InxGa1−xAs (x = 0.0625)/GaP interface on GaAs(110); ML-HSE06 with spin–orbit coupling (remark: this method failed a lab check); electron barrier from the first layer into the second 0.19 eV
CdS/In0.9375Ga0.0625As0.3125P0.6875 interface on GaSb(001); ML-HSE06 with spin–orbit coupling (remark: this method failed a lab check); electron barrier from the first layer into the second -0.10 eV
InP/InxAl1−xAs (x = 0.9375) interface on GaAs(001); ML-HSE06 with spin–orbit coupling (remark: this method failed a lab check); electron barrier from the first layer into the second -0.36 eV
In0.125Ga0.875As0.8125P0.1875/AlAs1−xSbx (x = 0.25) interface on GaAs(001); ML-HSE06 with spin–orbit coupling (remark: this method failed a lab check); electron barrier from the first layer into the second 0.06 eV
Si0.40625Ge0.59375/Si0.28125Ge0.71875 on Ge(110); ML-HSE06 with spin–orbit coupling (remark: this method failed a lab check); electron barrier from the first layer into the second 0.05 eV
InxGa1−xSb (x = 0.0625)/AlxGa1−xSb (x = 0.0625) interface on InAs(001); ML-HSE06 with spin–orbit coupling (remark: this method failed a lab check); electron barrier from the first layer into the second 0.09 eV
Al0.1875Ga0.8125P0.875Sb0.125/In0.5Al0.5As0.3125P0.6875 interface on AlP(001); ML-HSE06 with spin–orbit coupling (remark: this method failed a lab check); electron barrier from the first layer into the second -0.26 eV
AlxGa1−xSb (x = 0.6875)/AlxGa1−xSb (x = 0.0625) interface on GaSb(001); ML-HSE06 with spin–orbit coupling (remark: this method failed a lab check); electron barrier from the first layer into the second -0.42 eV
In0.5625Al0.4375As0.6875Sb0.3125/In0.25Al0.75As0.1875Sb0.8125 interface on GaSb(110); ML-HSE06 with spin–orbit coupling (remark: this method failed a lab check); electron barrier from the first layer into the second 0.80 eV
CdS1−xSex (x = 0.375)/MgSe interface on InAs(001); ML-HSE06 with spin–orbit coupling (remark: this method failed a lab check); electron barrier from the first layer into the second 1.22 eV
AlAs0.5625Sb0.4375/In0.375Al0.3125Ga0.3125As on InP(001); ML-HSE06 with spin–orbit coupling (remark: this method failed a lab check); electron barrier from the first layer into the second -0.52 eV
Ge/AlAs0.25P0.75 on Si0.375Ge0.625(001); ML-HSE06 with spin–orbit coupling (remark: this method failed a lab check); electron barrier from the first layer into the second -0.44 eV
In0.1875Ga0.8125N/In0.25Ga0.75N on GaN(0001); ML-HSE06 with spin–orbit coupling (remark: this method failed a lab check); electron barrier from the first layer into the second -0.14 eV
GaAs1−xSbx (x = 0.5)/GaAs1−xSbx (x = 0.8125) interface on GaSb(110); ML-HSE06 with spin–orbit coupling (remark: this method failed a lab check); electron barrier from the first layer into the second 0.32 eV
GaAs1−xPx (x = 0.3125)/AlxGa1−xAs (x = 0.375) interface on InP(110); ML-HSE06 with spin–orbit coupling (remark: this method failed a lab check); electron barrier from the first layer into the second 0.24 eV
AlxGa1−xP (x = 0.875)/Si interface on Si0.25Ge0.75(001); ML-HSE06 with spin–orbit coupling (remark: this method failed a lab check); electron barrier from the first layer into the second -0.30 eV